Mg2Al2O5 (#12) / ML-r2SCAN meta-GGA / bulk modulus B0: 173 GPa
Ho5In2Te2 (#64) / ML-DFT (PBEsol) / bulk modulus B0: 64 GPa
CrSiAs (Cm) / ML-r2SCAN meta-GGA / bulk modulus B0: 110 GPa
TiZnTl2 (#59) / ML-r2SCAN meta-GGA / bulk modulus B0: 66 GPa
LaCo3 (Pmmn) / ML-r2SCAN meta-GGA / bulk modulus B0: 85 GPa
ScZrAg2Au2 (#139) / ML-r2SCAN meta-GGA / bulk modulus B0: 128 GPa
ZrAlB4 (#65) / ML-r2SCAN meta-GGA / bulk modulus B0: 212 GPa
ScNbN2 (#194) / ML-r2SCAN meta-GGA / bulk modulus B0: 279 GPa